Surrogate-model predictions

3C-SiC, interstitial P atom carrying total charge 0 by estimated r2SCAN -> energy barrier for diffusion (excluding formation) 1.46 eV
diamond cubic Si, Nb on Si's site next to interstitial Cl by ML-HSE06 -> binding energy (positive if they attract) (Fermi level at mid-gap) 0.3 eV
monoclinic HfO2 (space group P21/c), C interstitial paired with interstitial Cu at nearest-neighbour distance by ML-estimated HSE06 -> binding energy of the complex formed via C_i(0) + Cu_i(+1) → C_i–Cu_i(+1) 0.75 eV
2H-AlN, nearest-neighbor pair of a Ta_Al substitution and magnesium replacing an aluminum atom by ML-predicted HSE06 -> neutral binding energy 4.36 eV
tetragonal ZrO2, Co interstitial in charge state +1 by estimated HSE06 -> hopping barrier for long-range diffusion 2.13 eV
β-Ga2O3, nearest-neighbor pair of Ni at a Ga site and Fe at a Ga site by ML-HSE06 -> energy released by the reaction Fe_Ga(+1) + Ni_Ga(+1) → Fe_Ga–Ni_Ga(+2) -0.24 eV
alpha-quartz SiO2 (space group P3221), Cd substituting for Si and the F_O substitutional defect on neighbouring sites by ML-estimated HSE06 -> complex binding energy for total charge -3 -0.51 eV
fluorite-type NiSi2, Ni-site W with an adjacent Ni vacancy by surrogate r2SCAN -> migration energy 3.46 eV